compound; symmetry; case; theory; remark; defect formation energy of the +2 charge state for EF at the valence band edge [eV]
lithium indium gallium sulfide Li2InGaS4; I-4; vacancy on the S sublattice (V_S), growth conditions most conducive to defect formation; ML-r2SCAN+rVV10 with HSE06 band edges; further charges may be stable; -1.23
TiNbO7P; P1; vacancy on the P sublattice (V_P), growth conditions most conducive to defect formation; ML-r2SCAN with HSE06 band edges; further charges may be stable; 2.82
yttrium gold tin sulfide YAuSnS3; Cmcm; antisite S on the Y sublattice (S_Y), growth conditions most conducive to defect formation; ML-r2SCAN+rVV10 with HSE06 band edges; further charges may be stable; 2.38
Ra3Ge2Po6; R-3c; Ge self-interstitial (Ge_i), growth conditions most conducive to defect formation; ML-r2SCAN with HSE06 band edges; further charges may be stable; 0.19
calcium lanthanum oxide CaLa2O4; Pnma; vacancy on the Ca sublattice (V_Ca), growth conditions most conducive to defect formation; ML-r2SCAN with HSE06 band edges; further charges may be stable; 1.62
barium aluminum oxide Ba3AlO5; Pnma; vacancy on the O sublattice (V_O), growth conditions most conducive to defect formation; ML-r2SCAN with HSE06 band edges; further charges may be stable; -0.78
calcium lutetium oxide Ca5Lu6O14; Cmc2_1; Mg substituting for Lu (Mg_Lu), growth conditions most conducive to defect formation; ML-r2SCAN with HSE06 band edges; further charges may be stable; 0.83
Mg3In2P4; Pnnm; In on P's site, in the growth that favours it most; ML-r2SCAN+rVV10 with HSE06 band edges; further charges may be stable; 1.45
bismuth gallium sulfide BiGa2S4; P4/nnc; antisite S on the Bi sublattice (S_Bi), growth conditions most conducive to defect formation; ML-r2SCAN+rVV10 with HSE06 band edges; further charges may be stable; 1.00
Ba2GeO4 (barium orthogermanate); I4/mmm; vacancy on the O sublattice (V_O), growth conditions most conducive to defect formation; ML-r2SCAN with HSE06 band edges; further charges may be stable; -4.07
silver scandium vanadium telluride AgScV2Te4; Pmna; vacancy on the Te sublattice (v_Te), growth conditions most conducive to defect formation; ML-r2SCAN+rVV10 with HSE06 band edges; further charges may be stable; 1.92
Si7Ge15Se31; P2_1/c; antisite Se on the Si sublattice (Se_Si), growth conditions most conducive to defect formation; ML-r2SCAN+rVV10 with HSE06 band edges; further charges may be stable; 1.70
MgP2Se2S2; R-3m; vacancy on the Mg sublattice (V_Mg), growth conditions most conducive to defect formation; ML-r2SCAN+rVV10 with HSE06 band edges; further charges may be stable; 1.24
Ti2Sr14BN13; Pmmm; vacancy on the N sublattice (V_N), growth conditions most conducive to defect formation; ML-r2SCAN with HSE06 band edges; further charges may be stable; -1.88
Ti3Sn7O20; Cmmm; Cr on Sn's site, in the growth that favours it most; ML-r2SCAN with HSE06 band edges; further charges may be stable; -1.13
calcium aluminum phosphide CaAl2P2; P6_3/mmc; Ni substituting for Ca (Ni_Ca), growth conditions most conducive to defect formation; ML-r2SCAN+rVV10 with HSE06 band edges; further charges may be stable; 2.80
Cu2Bi2Te3Se; C2; Se vacancy, in the growth that favours it most; ML-r2SCAN+rVV10 with HSE06 band edges; further charges may be stable; 1.39
Tl4O4C; Cm; Tl self-interstitial (Tl_i), growth conditions most conducive to defect formation; ML-r2SCAN with HSE06 band edges; further charges may be stable; -0.30
iridium tantalum oxide IrTaO4; Pnna; antisite Ta on the Ir sublattice (Ta_Ir), growth conditions most conducive to defect formation; ML-r2SCAN with HSE06 band edges; further charges may be stable; -0.41
TmNbO4 (thulium niobate); C2/m; Nb self-interstitial (Nb_i), growth conditions most conducive to defect formation; ML-r2SCAN with HSE06 band edges; further charges may be stable; -4.25
BiBr3; P-31m; interstitial Cu, in the growth that favours it most; ML-r2SCAN+rVV10 with HSE06 band edges; further charges may be stable; -1.84
Zn3Se2S; Cc; vanadium substituting for Zn, growth conditions most conducive to defect formation; ML-r2SCAN+rVV10 with HSE06 band edges; further charges may be stable; -0.01
Zn3O(SO4)2 (zinc oxysulfate); P2_1/m; N substituting for O (N_O), growth conditions most conducive to defect formation; ML-r2SCAN with HSE06 band edges; further charges may be stable; 2.26
barium thorium sulfide BaTh4S9; P321; S self-interstitial (S_i), growth conditions most conducive to defect formation; ML-r2SCAN with HSE06 band edges; further charges may be stable; -0.05
WS2; P63/mmc; Rh on W's site, in the growth that favours it most; ML-r2SCAN+rVV10 with HSE06 band edges; further charges may be stable; 3.40
mercury cadmium sulfide HgCd2S3; Cc; antisite Hg on the Cd sublattice (Hg_Cd), growth conditions most conducive to defect formation; ML-r2SCAN+rVV10 with HSE06 band edges; further charges may be stable; 0.43
Hg2GeSi4S10; P4_2/mbc; vacancy on the Ge sublattice (V_Ge), growth conditions most conducive to defect formation; ML-r2SCAN+rVV10 with HSE06 band edges; further charges may be stable; 1.40
cesium thorium aluminum antimonide CsTh2AlSb4; P2_1/c; Sb self-interstitial (Sb_i), growth conditions most conducive to defect formation; ML-r2SCAN with HSE06 band edges; further charges may be stable; 1.32
sodium tantalum nitride NaTaN2; P4_12_12; vacancy on the Na sublattice (V_Na), growth conditions most conducive to defect formation; ML-r2SCAN with HSE06 band edges; further charges may be stable; 2.00
Ba2NiB2O6; R-3m; vacancy on the Ni sublattice (V_Ni), growth conditions most conducive to defect formation; ML-r2SCAN with HSE06 band edges; further charges may be stable; 2.67
ScGaO3; Pnma; Sc vacancy, in the growth that favours it most; ML-r2SCAN with HSE06 band edges; further charges may be stable; 3.22
sodium cadmium oxide Na2CdO2; I4/mmm; C substituting for O (C_O), growth conditions most conducive to defect formation; ML-r2SCAN with HSE06 band edges; further charges may be stable; 3.41